Surrogate-model predictions

{"formula": "film of YSe(100) on TiCoSb(110)", "xc": "estimated r2SCAN+rVV10", "remark": "this method failed a lab check: work of separation", "work of separation [J/m²]": 1.8}
{"formula": "film of Pt(111) on Ba3P4(010)", "xc": "estimated r2SCAN+rVV10", "remark": "this method failed a lab check: work of separation", "work of separation [J/m²]": 2}
{"formula": "film of Sm(0001) on NbSi2(0001)", "xc": "estimated r2SCAN+rVV10", "work of separation [J/m²]": 3.1}
{"formula": "Pnma Nb2C(011) on I-42d SiO2(110)", "xc": "estimated r2SCAN+rVV10", "remark": "this method failed a lab check: work of separation", "work of separation [J/m²]": 1.8}
{"formula": "film of ZrTe(11-20) on Nb5Ge3(110)", "xc": "estimated r2SCAN+rVV10", "work of separation [J/m²]": 2.3}
{"formula": "Ca(001) on Ti2N(101) (anti-rutile structure)", "xc": "estimated r2SCAN+rVV10", "remark": "this method has passed no lab check, and failed one on pairs that react", "work of separation [J/m²]": 1.8}
{"formula": "film of Zn2SnO4(010) [spinel (110)] on Al4CO4(010)", "xc": "estimated r2SCAN+rVV10", "work of separation [J/m²]": 1.9}
{"formula": "film of TiC(100) on NiF2(110)", "xc": "estimated r2SCAN+rVV10", "remark": "this method failed a lab check: work of separation", "work of separation [J/m²]": 1.2}
{"formula": "film of TaB2(0001) on MgB9N(10-11)", "xc": "estimated r2SCAN+rVV10", "remark": "this method failed a lab check: work of separation", "work of separation [J/m²]": 4.4}
{"formula": "film of SrTl(110) on tetragonal BaTiO3(110)", "xc": "estimated r2SCAN+rVV10", "remark": "this method failed a lab check: work of separation", "work of separation [J/m²]": 1.7}
{"formula": "P21212 Pd7Se4(010) on Im-3m Fe(100)", "xc": "estimated r2SCAN+rVV10", "work of separation [J/m²]": 2.7}
{"formula": "film of TaB(010) on cubic La(111)", "xc": "estimated r2SCAN+rVV10", "work of separation [J/m²]": 3.5}
{"formula": "Al3Sc(111)/zircon-type ZrSiO4(100) stack", "xc": "estimated r2SCAN+rVV10", "remark": "this method failed a lab check: a work of adhesion's change between two substrates", "work of separation [J/m²]": 1.1}
{"formula": "film of Co2AlSi2(11-20) on Ag2SiO3(010)", "xc": "estimated r2SCAN+rVV10", "remark": "this method failed a lab check: work of separation", "work of separation [J/m²]": 2.1}
{"formula": "film of CoB(001) on Sc3InN(100)", "xc": "estimated r2SCAN+rVV10", "work of separation [J/m²]": 3.9}
{"formula": "film of YCu5(10-10) on TiSe2(0001)", "xc": "estimated r2SCAN+rVV10", "work of separation [J/m²]": 2}